Rough figures, taken from calculations and perturbed at random.

System: diffusion of In-site Ca via In vacancies in bixbyite In2O3 (4- charge state) (remark: The guest and the vacancy have formal charges of one sign, so they may repel, and be kept together only by the definition); functional: approximate hybrid DFT (HSE06); maximum E_saddle among steps that move the dopant: 1.7 eV.
The entry for C on N's site next to Sc on Ga's site in wurtzite GaN (P63mc) records the approximate hybrid DFT (HSE06) metastable transition level ε(2+/+) measured down from the CBM as about 3.25 eV.
In the case of In substituting for Ge or Si at the interface between Si0.5Ge0.5 and the Ge(001) substrate (1.55·10¹⁴ at./cm²) (remark: the alloy is an ordered stand-in), the substitutional impurity energy on the silicon site in the bulk region of Si0.5Ge0.5, referenced to the principal interface site from approximate DFT (r2SCAN) is 0.19 eV.
Approximate DFT (r2SCAN) predicts the pairing energy ((F(O)-v(O)) (q = -2) formed from F(O) (q = -1) + v(O) (q = -1), positive = bound) for the F-vacancy pair (F(O)–v(O)) in sinoite (N2OSi2) to be about -0.5 eV.
For a system consisting of tin occupying Ge or Si lattice sites at the interface of Si0.5Ge0.5 on (001)-oriented silicon (0.84·10¹⁴ at./cm²) (remark: the alloy is an ordered stand-in), the approximate DFT (r2SCAN) E_seg (from bulk Si) is about -0.12 eV.
The predicted average segregation energy per defect for the Cu Σ17(410) GB with O substituted for Cu at the loose site, using approximate HSE06 (Ansatz, on a learned potential's structure, coarse mesh), is about -0.80 eV.
The approximate r²SCAN+rVV10 value of the ideal work of separation for I4/mcm TiSb2(110) on P-421m BaS3(001) (remark: this method failed a lab check: work of separation) is about 2.1 J m⁻².
Result for the GaP/AlAsP (P fraction 0.8125) heterojunction on GaP(001), approximate HSE06 + spin-orbit coupling level, conduction band step from the first layer to the second layer: about -0.7 eV.
Turning to orthorhombic ZrO2 (100) on top of orthorhombic SrCO3 (101), the approximate r²SCAN+rVV10 with HSE06 band edges valence band step from the substrate to the film amounts to 0.47 eV.
In the case of the 2D heterostructure SrFI/BiTeCl (remark: this method failed a lab check: barrier for holes), the valence band step from the top layer to the bottom layer from approximate r²SCAN+rVV10 with HSE06 band edges is about 0.6 eV.
According to approximate DFT (r2SCAN), the E_mig within the (0 0 1) plane for Mg migration by the interstitial mechanism in BN (P63/mmc, hexagonal, charge +2) equals 1.1 eV.
Approximate r²SCAN+rVV10 with HSE06 band edges predicts the valence band step from the substrate to the film for orthorhombic SiSe2 (100) on top of monoclinic AlGa3N4 (010) [wurtzite (11-20)] to be -0.25 eV.
